# Neural-network predictions for materials that may not exist (not simulated directly)

We ran ML-r²SCAN with hybrid band edges on Ta0.7Ho0.3O2.2 on a 1L WS2 substrate (remark: a learned potential made the glass; this method failed a lab check; 4f levels left out) and found that its electron barrier is 1.21 eV.
When Ge0.3Se0.58S0.12 glass is calculated with ML-r²SCAN with HSE06's shift (remark: a learned potential made the glass; this method failed a lab check), the estimated Tauc gap is 1.73 eV.
We ran ML-r²SCAN with HSE06 band edges on a Sr_Gd center in BaGdInOs2O9 (P21) (in the growth that favours it most) (remark: further charges may be stable) and found that its formation energy with Fermi level in mid gap is 0.47 eV.
We ran ML-r²SCAN+rVV10 on La10Se19 (P42/n) and found that its hole mass is 0.82 m_e.
When a dilute Mo impurity in Pd (Fm-3m) is calculated with ML-r2SCAN meta-GGA, the heat of solution from its element is -0.71 eV.
We ran ML-r²SCAN and r²SCAN+rVV10 on Sr2Pb5Cu2S8 (Cccm) and found that its static dielectric constant is 98.
When the (210) surface of LiAg2Sn (Fm-3m) is calculated with ML-r2SCAN meta-GGA, the work function is 4.00 eV.
We ran ML-r²SCAN+rVV10 with HSE06 band edges on monolayer ZrS3 on PdTe2 (remark: this method failed a lab check) and found that its electron barrier is 0.25 eV.